Estimates for ideal, clean interfaces

* film of Pnma TiSi(001) on Pm3̄m SrHg(111): ML-predicted r2SCAN+rVV10 work of separation 1.61 J/m²
* film of P6/mmm LaCu₂(0001) on F4̄3m InAs(111)A: ML-predicted r2SCAN+rVV10 (remark: this method failed a lab check: work of separation) work of separation 1.93 J/m²
* I4/mmm Cs2HgO2(001) on I-42d AgAlTe2(110): ML-predicted r2SCAN+rVV10 work of separation 0.33 J/m²
* film of Pnma Pd₃B(001) on R3̄c LaAlO₃(101̄4): ML-predicted r2SCAN+rVV10 (remark: this method failed a lab check: work of separation) work of separation 1.73 J/m²
* film of Cmcm NiB(111) on Cmcm InI(010): ML-predicted r2SCAN+rVV10 (remark: this method failed a lab check: work of separation) work of separation 0.67 J/m²
* film of Pm3̄m LaMg(111) on P6₃/mmc Ta₂AlC(0001): ML-predicted r2SCAN+rVV10 work of separation 2.86 J/m²
* film of Pm3̄m CuAu₃(100) on Fm3̄m LiI(100): ML-predicted r2SCAN+rVV10 (remark: this method failed a lab check: work of separation) work of separation 0.62 J/m²
* film of P4₂/mcm AgTaF₆(001) on P6₃/mmc BaNiO₃(112̄0): ML-predicted r2SCAN+rVV10 work of separation 1 J/m²
* film of P3̄m1 Ba₅Nb₄O₁₅(0001) on Fm3̄m K₂SiF₆(111): ML-predicted r2SCAN+rVV10 work of separation 0.83 J/m²
* Immm Ti3B4(001) on P63/mmc K3Sb(0001): ML-predicted r2SCAN+rVV10 (remark: this method failed a lab check: work of separation) work of separation 0.74 J/m²
* film of Cmcm HfGe₂(010) on P4/nmm CaHBr(001): ML-predicted r2SCAN+rVV10 (remark: this method failed a lab check: work of separation) work of separation 0.55 J/m²
* film of P6₃/mcm Zr₅Ge₃(101̄0) on Pm3̄m CuAu₃(100): ML-predicted r2SCAN+rVV10 work of separation 3.67 J/m²
* film of P3̄m1 La₂O₃(0001) on Fm3̄m CaS(100): ML-predicted r2SCAN+rVV10 work of separation 0.73 J/m²
* film of Pm3̄m HfIr₃(111) on P4/mmm TiAl(101): ML-predicted r2SCAN+rVV10 work of separation 5.5 J/m²
* film of Fm3̄m Pt(111) on Pnma Sn₂S₃(101): ML-predicted r2SCAN+rVV10 (remark: this method failed a lab check: work of separation) work of separation 1.51 J/m²
* film of I4/mmm WSi₂(001) on I4/mmm MoSi₂(101): ML-predicted r2SCAN+rVV10 work of separation 3.22 J/m²
* film of P6₃/mcm Y₅Si₃(0001) on P6₃/mcm Zr₅Al₃C(0001): ML-predicted r2SCAN+rVV10 work of separation 3 J/m²
* film of C2/c BiVO₄(010) on P4̄2₁m BaSe₃(001): ML-predicted r2SCAN+rVV10 work of separation 0.46 J/m²
* Rh(001)/Ta-terminated 211 MAX-type Ta₂AlC(0001) stack: ML-predicted r2SCAN+rVV10 (remark: this method has passed no lab check, and failed one on pairs that react) work of separation 6.68 J/m²
* P21/m HfSe3(10-1) on Pnma Sr2Sn(100): ML-predicted r2SCAN+rVV10 work of separation 1.51 J/m²
* F-43m NiMnSb(100) on Fm-3m Co(111): ML-predicted r2SCAN+rVV10 work of separation 3.61 J/m²
* P6/mmm NbB2(10-11) on Pm-3m TiRe(111): ML-predicted r2SCAN+rVV10 work of separation 4.17 J/m²
* Ce(001)/rutile-type MgF₂(100) stack: ML-predicted r2SCAN+rVV10 (remark: this method failed a lab check: a work of adhesion's change between two substrates) work of separation 0.59 J/m²
* P213 CoSi(110) on Fm-3m PaN(100): ML-predicted r2SCAN+rVV10 work of separation 2.32 J/m²